Surrogate-model predictions for real and hypothetical materials (not first-principles results):

## Na$_6$O(AsO$_4$)Cl in No. 216
ML-r2SCAN+rVV10 results
energy separation to the next conduction band: 2.93 eV

## Fr$_2$KSb$_2$Br$_9$ in No. 164
ML-r2SCAN+rVV10 results
energy separation to the next conduction band: 0.25 eV

## ZnSO$_3$·5H$_2$O in No. 1
ML-r2SCAN+rVV10 results
energy separation to the next conduction band: 1.62 eV

## PbEu(CN2)Cl2 in Cm
ML-r2SCAN results
energy separation to the next conduction band: 0.52 eV

## RbAsCl$_6$ in No. 5
ML-r2SCAN+rVV10 results
energy separation to the next conduction band: 3.52 eV

## HoSF in No. 187
ML-r2SCAN results
energy separation to the next conduction band: 2.69 eV

## PtTiO4 in I41md
ML-r2SCAN results
energy separation to the next conduction band: 0.30 eV

## YAu$_3$S$_3$ in No. 49
ML-r2SCAN+rVV10 results
energy separation to the next conduction band: 0.08 eV

## Tb$_3$SbO$_3$ in No. 12
ML-r2SCAN results
energy separation to the next conduction band: 0.06 eV

## InBi$_7$Se$_6$O$_{24}$ in No. 1
ML-r2SCAN results
energy separation to the next conduction band: 0.15 eV

## NaAlOS in Cc
ML-r2SCAN results
energy separation to the next conduction band: 1.71 eV

## YGa$_3$N$_4$ in No. 8
ML-r2SCAN results
energy separation to the next conduction band: 1.84 eV

## RbLiSc$_2$O$_4$ in No. 194
ML-r2SCAN+rVV10 results
energy separation to the next conduction band: 0.06 eV

## Tm$_3$Cu$_3$Sb$_4$ in No. 220
ML-r2SCAN results
energy separation to the next conduction band: 0.03 eV

## C$_{12}$H$_{15}$Ta$_3$O$_4$ in No. 1
ML-r2SCAN+rVV10 results
energy separation to the next conduction band: 0.10 eV

## Ga$_3$AlP$_4$ in No. 215
ML-r2SCAN results
energy separation to the next conduction band: 0.01 eV

## ZnBe$_3$Se$_4$ in No. 160
ML-r2SCAN results
energy separation to the next conduction band: 0.29 eV

## CsLa(SeO$_4$)$_2$ in No. 147
ML-r2SCAN results
energy separation to the next conduction band: 0.54 eV

## TlY(AsO$_4$)$_2$ in No. 119
ML-r2SCAN results
energy separation to the next conduction band: 3.70 eV

## Tl$_3$GaF$_6$ in No. 225
ML-r2SCAN results
energy separation to the next conduction band: 0.70 eV

## Na$_3$SrP$_2$ in No. 12
ML-r2SCAN results
energy separation to the next conduction band: 0.72 eV

## BaAg$_2$SiSe$_2$S$_2$ in No. 5
ML-r2SCAN+rVV10 results
energy separation to the next conduction band: 1.49 eV

## Y$_2$Cu$_2$O$_2$TeS in No. 99
ML-r2SCAN results
energy separation to the next conduction band: 0.37 eV

## Ba2La2Se5 in Cmcm
ML-r2SCAN+rVV10 results
energy separation to the next conduction band: 0.14 eV